Estimated by a model fitted to DFT

| formula | method | work per unit area to separate the interface into two free surfaces [J m-2] |
|---|---|---|
| trigonal AgScSe2 (10-10)/orthorhombic Ag2BaSnS4 (010) interface | ML-r2SCAN+rVV10 | 0.82 |